Estimates, from a fitted model

ML-estimated band gap [electron volts]:
Ag2Te5: 0.39
BrKO$_{5}$Ti: 3.4
Ba$_{3}$Co$_{2}$O$_{6}$: 1.0
Ag2CuSnTe3S: 0.43
K$_{2}$PdSi$_{2}$: 1.4
GeS$_{1.3}$Se$_{0.7}$: 2.7
Ge$_{2}$As$_{3}$: 0.9
SrP$_{2}$PdO$_{8}$: 2.1
Y(CuO)$_{3}$: 2.3
Li$_{2}$CrWO$_{6}$ (P2$_{1}$/c, monoclinic): 2.0
LiNb$_{2.25}$Ta$_{0.75}$Bi$_{4}$O$_{12}$: 3.1
AgCd$_{2}$Al$_{0.97}$Mn$_{0.03}$S$_{4}$: 2.5
CuSb$_{0.39}$Bi$_{0.61}$S$_{2}$: 1.1
KSe4SiSm: 2.6
Cs$_{2}$LiNbTe$_{4}$: 1.7
BaLiPSe$_{4}$: 2.6
HfS1.72Te0.28: 1.1
VZn$_{2}$InO$_{6}$: 2.9
Cs$_{0.7}$Ba$_{2}$Nb$_{3}$Rb$_{0.3}$O$_{10}$: 3.3
La$_{2}$Zn$_{2}$GeO$_{7}$: 4.3
Rb$_{2}$Ag$_{2}$Ga$_{0.1}$Ge$_{0.9}$Se$_{4}$: 2.0
Cs2PdBr4: 1.9
Cd$_{0.05}$Ba$_{0.95}$Tm$_{6}$Ge$_{7}$Se$_{24}$: 1.8
KHRuO$_{3}$: 0.9
InGaZn$_{0.98}$Mg$_{0.02}$O$_{4}$: 3.4
SrSeSO: 2.2
GdSrTe3Ag: 1.5
HoFeAg$_{2}$S$_{4}$: 1.3
LiAlCdSe$_{3}$: 3.1
MoC0.04N1.96: 1.6
Nd2Zr1.6Hf0.4O7: 4.8
SnBi$_{4}$Te$_{7}$P$_{2}$Se$_{3}$: 0.43